Note: every value here is a machine-learned estimate of the named method's result; none was calculated or measured. Some random noise has been added.

What does surrogate HSE06 give for the pair dissociation energy (energy needed to split the neutral pair into isolated neutral defects) of Be at a site normally held by Al as a nearest neighbour of N at a site normally held by O in α-Al2O3? 0.1 eV.
In the surrogate HSE06 description of the nearest-neighbour pair of a single Zn vacancy and the W_Zn substitutional defect in ZnSe (F-43m), the pair binding strength (energy by which the neutral pair lies below its separate neutral constituents) is about 3.24 eV.
Entry for Be occupying one Ca site adjacent to one P atom in place of a host F atom in CaF2 (Fm-3m): surrogate HSE06 neutral complex binding energy = about 2.7 eV.
The table lists the surrogate HSE06 pair dissociation energy (energy needed to split the neutral pair into isolated neutral defects) for the Mo monovacancy and Br occupying one S site in adjacent positions in the monolayer MoS2 lattice as about 2.5 eV.
If you need the neutral-state binding energy for a complex of an interstitial O atom and one Te atom in place of a host O atom at nearest-neighbour separation in monoclinic ZrO2, surrogate HSE06 gives 2.4 eV.
What does surrogate HSE06 give for the binding energy (drop in energy from two distant neutral defects to one neutral pair) of the nearest-neighbour configuration of La occupying one Be site and the W_i defect in BeO? -0.1 eV.
Using surrogate HSE06, we find that the binding energy (separated minus paired, all defects neutral) for B at a site normally held by Mg with one Au atom in place of a host Mg atom as its nearest neighbour in MgO is 5.4 eV.
Here the neutral binding energy (referenced to the two isolated neutral defects, positive if pairing is favoured) for the Ru interstitial paired with one Li atom in place of a host Al atom at nearest-neighbour distance in Al2O3 (C2/m) is given by surrogate HSE06 as 7.68 eV.
[surrogate HSE06] The neutral binding energy (referenced to the two isolated neutral defects, positive if pairing is favoured) for the V_S defect in bulk 2H-MoS2 after capturing the Sc_i defect is about 1.74 eV.
For the nearest-neighbour pair of Cr at a site normally held by B and a vacant B site in bulk hexagonal BN (remark: all defects neutral), the defect-pair binding energy expected from surrogate HSE06 is 3.1 eV.
Next is Mn at an interstitial site paired with Cr at an interstitial site at nearest-neighbour distance in In2O3 (Ia-3), where surrogate HSE06 puts the neutral-state binding energy at 1.9 eV.
With exchange and correlation described by surrogate HSE06, the pair stabilization energy (energy saved by combining two neutral defects into a neutral complex) for a pair of adjacent defects in InGaZnO4 (P2/m) comprising the Hf interstitial and substitutional vanadium on the Zn site is -1.09 eV.
Next is the nearest-neighbour pair of substitutional Ta on the Ga site and C on the Ga sublattice in zinc-blende GaP, where surrogate HSE06 puts the pairing energy (isolated neutral defects minus neutral pair, positive if bound) at 0.5 eV.
For a system consisting of the Y_Hf substitutional defect adjacent to an extra Li atom between lattice sites in HfO2 (P21/c) (remark: all defects neutral), the surrogate HSE06 pairwise binding energy is about 4.98 eV.
The surrogate HSE06 functional places the binding energy (separated minus paired, all defects neutral) for litharge-type SnO with Si on the O sublattice sitting right next to an interstitial Na atom at about 1.01 eV.
Surrogate HSE06 puts the pairing energy (isolated neutral defects minus neutral pair, positive if bound) for the Cr_Si substitutional defect and interstitial Fe on neighbouring sites in zircon, ZrSiO4 at 4.3 eV.
